Estimates from a network trained on simulations (not first-principles results):

cubic HfV2Cd3CuO11 (space group P-43m), substitutional chlorine impurity at the oxygen site, under the most favorable growth conditions for the defect; ML-r2SCAN with HSE06 band edges (remark: further charges may be stable); defect formation energy at mid-gap 1.01 eV
monoclinic CuHgCaTe3(0 0 1) surface (space group C2/m); ML-r2SCAN+rVV10; workfunction 5.75 eV
TiB2/AlAs(001) Schottky contact; ML-r2SCAN with HSE06 band edges (remark: this method failed a lab check); n-type Schottky barrier height 0.74 eV
P63/mmc CuScO2(10-10) on P-62m SrAs(10-10); ML-r2SCAN+rVV10 with HSE06 band edges; ΔEv (CuScO2 relative to SrAs) -1.85 eV
hexagonal Y8C4Bi (space group P-6m2); ML-r2SCAN, from the Fermi surface; average unscreened plasma frequency 1.64 eV
(Lu,Yb)Ox-inserted amorphous SiO2/HfO2 (inserted cations: 50% Lu, 50% Yb); ML-DFT (r2SCAN) (remark: a learned potential made the glass; this method failed a lab check; the HfO2 is largely crystalline); Vt shift -0.262 V
AgTaO3/K0.5Ag0.5NbO3 heterojunction on a (001) LaGaO3 substrate; an ML model of a dielectric-dependent hybrid + SOC (remark: this method failed a lab check); ΔEc (K0.5Ag0.5NbO3 relative to AgTaO3) -0.80 eV
Ho2Ta3Ge4 (space group P21/c), (11-1) surface; ML-DFT (r2SCAN); workfunction 3.76 eV
cubic Ga4SbBr3 (space group P-43m); ML-r2SCAN+rVV10; direction-averaged coefficient of linear thermal expansion (CLTE) at 300 K 17.2 ×10⁻⁶ K⁻¹
TlCr3Se5 (space group C2/m), neutral Se vacancy, Se-rich; ML-r2SCAN+rVV10; formation enthalpy 2.52 eV
a-SiSrON (32.9 at.% Si, 6.7 at.% Sr, 36.2 at.% O and 24.2 at.% N); ML-hybrid DFT (HSE06) (remark: a learned potential made the glass); estimated gap with tail states 4.27 eV
In0.0625Al0.9375As0.3125Sb0.6875/CdS0.625Te0.375 heterojunction on a (110) InP substrate; ML-HSE06 + SOC (remark: this method failed a lab check); ΔEv (In0.0625Al0.9375As0.3125Sb0.6875 relative to CdS0.625Te0.375) 0.79 eV
cubic Pa3Rh3Sb4 (space group I-43d), platinum interstitial defect, under the most favorable growth conditions for the defect; ML-r2SCAN with HSE06 band edges (remark: further charges may be stable); defect formation energy at mid-gap 1.32 eV
cubic LaMg3(100)/tetragonal MgGeAs2(110) Schottky contact; ML-r2SCAN+rVV10 with HSE06 band edges (remark: this method failed a lab check); n-type Schottky barrier height 0.55 eV
orthorhombic Ca2CoY4(0 0 1) surface (space group Amm2); ML-DFT (r2SCAN); surface energy γ 0.61 J m-2
Sc4Bi2S9 (space group Pnma); ML-r2SCAN+rVV10; hole effective mass mh* 1.18 mₑ